Estimated by a model fitted to DFT

Crystal & Method & Remark & Work of separation W$_{sep}$ [J/m^2] \\
\hline
film of ZrRu(110) (Pm-3m) on Ti$_2$O$_3$(11-20) (R-3c) & surrogate r²SCAN+rVV10 & - & 3.07 \\
film of FeCo(110) (Pm-3m) on Nb(111) (Im-3m) & surrogate r²SCAN+rVV10 & - & 4.28 \\
film of Mg(0001) (P6$_3$/mmc) on ScS(100) (Fm-3m) & surrogate r²SCAN+rVV10 & - & 0.8 \\
film of MoO$_2$(101) (P4$_2$/mnm) on LaCuOSe(100) (P4/nmm) & surrogate r²SCAN+rVV10 & this method failed a lab check: work of separation & 1.45 \\
film of CaZn$_2$P$_2$(0001) (P-3m1) on Ba$_3$Nb$_2$O$_8$(0001) (R-3m) & surrogate r²SCAN+rVV10 & - & 0.46 \\
Ta(110) bonded to Al-ended Ta$_2$AlC(0001) (211 MAX type) & surrogate r²SCAN+rVV10 & this method has passed no lab check, and failed one on pairs that react & 4.39 \\
film of V$_2$B$_3$(010) (Cmcm) on Ni$_3$Si(110) (Pm-3m) & surrogate r²SCAN+rVV10 & - & 5.16 \\
film of NbPd$_3$(001) (I4/mmm) on Cu$_2$CdGeSe$_4$(001) (I-42m) & surrogate r²SCAN+rVV10 & this method failed a lab check: work of separation & 2.52 \\
film of Ta$_2$N(10-10) (P-31m) on YAlO$_3$(001) (Pnma) & surrogate r²SCAN+rVV10 & this method failed a lab check: work of separation & 2.01 \\
film of ThRh$_3$(110) (Pm-3m) on Mo$_5$Si$_3$(110) (I4/mcm) & surrogate r²SCAN+rVV10 & - & 4.86 \\
film of Sr$_3$Sn$_2$O$_7$(100) (Cmcm) on Cu$_2$S(101) (P4$_3$2$_1$2) & surrogate r²SCAN+rVV10 & - & 0.76 \\
Fd-3m LaNi2(110) on P2/c ScTaO4(010) & surrogate r²SCAN+rVV10 & this method failed a lab check: work of separation & 1.26 \\
film of V$_3$Sb(110) (Pm-3n) on ScPd$_3$(111) (Pm-3m) & surrogate r²SCAN+rVV10 & - & 3.89 \\
film of YOF(0001) (R-3m) on NaErS$_2$(0001) (R-3m) & surrogate r²SCAN+rVV10 & - & 0.36 \\
film of LuMg(110) (Pm-3m) on Nb$_5$Te$_4$(110) (I4/m) & surrogate r²SCAN+rVV10 & - & 1.61 \\
film of Bi$_2$Ru$_2$O$_7$(111) (Fd-3m) on Ge$_2$As$_2$Te$_5$(0001) (P-3m1) & surrogate r²SCAN+rVV10 & this method failed a lab check: work of separation & 0.71 \\
film of TiB(001) (Pnma) on Hf(0001) (P6$_3$/mmc) & surrogate r²SCAN+rVV10 & - & 4.78 \\
film of ScBO$_3$(10-14) (R-3c) on SiO$_2$(10-10) (P3$_2$21) & surrogate r²SCAN+rVV10 & - & 2.71 \\
film of ThGe(100) (Fm-3m) on LiGa(100) (Fd-3m) & surrogate r²SCAN+rVV10 & - & 1.68 \\
P6222 NbGe2(0001) on P42/mnm TaO2(100) & surrogate r²SCAN+rVV10 & - & 1.49 \\
Pm-3m HoRh(100) on Fm-3m NbN(100) & surrogate r²SCAN+rVV10 & - & 2.93 \\
film of TmNiSb(100) (F-43m) on AgCl(100) (Fm-3m) & surrogate r²SCAN+rVV10 & - & 1.44 \\
film of LaPb$_3$(100) (Pm-3m) on La$_2$O$_2$S(0001) (P-3m1) & surrogate r²SCAN+rVV10 & this method failed a lab check: work of separation & 0.87 \\
film of Os(10-11) (P6$_3$/mmc) on CdS(11-20) (P6$_3$mc) & surrogate r²SCAN+rVV10 & this method failed a lab check: work of separation & 2.19 \\